Crystal, Space group, Functional, Shear modulus of elasticity [GPa]
Zr4Zn2O (zirconium zinc oxide), "P4/mmm, #123", ML-r²SCAN, 54
IrWTe4, Pmn21, ML-r2SCAN+rVV10, 24.7
CrPd2Au6 intermetallic, "P3m1, #156", ML-r²SCAN, 32.5
Zr3RhC (zirconium rhodium carbide), "Pm, #6", ML-r²SCAN, 54
AlZn12GePt4, "P3m1, #156", ML-r²SCAN, 42.0
Nb2O5 (niobium oxide), "P1, #1", ML-r²SCAN, 65
BaRh3Zn2 intermetallic, "P6/mmm, #191", ML-r²SCAN, 50
Ni4Ga3Al, R3, ML-r²SCAN, 78
CoCrSbO6, "P4_2nm, #102", ML-r²SCAN, 114
Sr3YGaO6 (strontium yttrium gallium oxide), "P2/m, #10", ML-r2SCAN+U, 57
CaAl2Si3O10, "Pm, #6", ML-r²SCAN, 36.4
BaCuZnP2 (barium copper zinc phosphide), "C2/m, #12", ML-r2SCAN+rVV10, 33.4
SrMg6Ag2 intermetallic, "C2/m, #12", ML-r²SCAN, 17.6
LaSiBO5, P31, ML-r²SCAN, 73
CaCu3Ir4O12, P21/c, ML-HSE06, 78
La3Al3Co4Ni8P6, "I4/mmm, #139", ML-r²SCAN, 71